Machine-learning estimates, not calculations

We ran ML-predicted HSE06 on the Mn interstitial and a vacancy left by a missing Zr atom side by side in zircon, ZrSiO4 (remark: shallow levels aren't counted) and found that its E_C − ε(+1/-1) is 4.41 eV.
When an extra, interstitial fluorine atom beside an extra, interstitial cobalt atom in rutile TiO2 is calculated with ML-HSE06 (remark: shallow levels aren't counted), the transition level below conduction band (+3/+2) is 2.84 eV.
We ran ML-predicted HSE06 on the first-neighbour pair formed by a single As atom replacing O and one Ti atom in place of a host La atom in rhombohedral LaAlO3 (remark: shallow levels aren't counted) and found that its +6/+4 thermodynamic level below the CBM is 4.3 eV.
When the 1NN complex of one Y atom in place of a host Ca atom with the Ta-on-Ca substitution in CaF2 in Fm-3m is calculated with estimated HSE06 (remark: shallow levels aren't counted), the +1/0 thermodynamic level below the CBM is 1.6 eV.
When the 1NN complex of a single As atom replacing Sn with the F_O substitutional defect in tetragonal rutile SnO2 is calculated with ML-HSE06 (remark: shallow levels aren't counted), the E_C − ε(+2/0) is 0.68 eV.
When gallium on the zinc site beside a beryllium atom occupying a gallium site in crystalline InGaZnO4, with Ga and Zn ordered in rows is calculated with estimated HSE06 (remark: shallow levels aren't counted), the transition level below conduction band (+1/0) is 2.58 eV.
We ran ML-predicted HSE06 on the first-neighbour pair formed by the Au-on-C substitution and an interstitial N atom in 4H-SiC (remark: shallow levels aren't counted) and found that its depth of the +2/+1 level below the CBM is 2.76 eV.
When bromine in place of one oxygen atom next to a V_O vacancy in alpha-quartz GeO2 in P3121 is calculated with ML-estimated HSE06 (remark: shallow levels aren't counted), the CBM-referenced depth of ε(+1/0) is 0.7 eV.